Machine-learning estimates:

Calculations on Ca$_{2}$RhIn$_{8}$ in #123 with ML-r²SCAN yield a resistivity times mean free path along worst axis of 23.5 ×10⁻¹⁶ Ω m².
With ML-r²SCAN+rVV10, we obtain for K$_{2}$PdCl$_{4}$(111) deposited on Ca$_{4}$Sb$_{2}$O(001) an interface dipole of 0.39 eV.
With ML-r²SCAN, we obtain for TaMoCN in #156 an interband ε2 (1.25 eV) of 19.3.
With ML-r²SCAN + spin-orbit coupling, we obtain for NaCa$_{2}$NS in #123 a conduction spin splitting coefficient α of 0.0000 eV Å.
With ML-r²SCAN+rVV10, we obtain for NbAs(001) deposited on BaZrN$_{2}$(001) a shortest distance across of 2.08 Å.
With ML-PBEsol+U, on the structure from r²SCAN+rVV10, of the electrons alone, at long wavelengths, we obtain for Mn$_{3}$In$_{3}$BiSe$_{3}$S$_{6}$ in #36 a birefringence of 0.145.
Calculations on AgGaO2 in R-3m with ML-r²SCAN yield a total infrared intensity of 2364 km/mol.
Calculations on Y4ScO4 in I4/m with ML-r²SCAN yield a states at the Fermi level of 0.439 per eV per atom.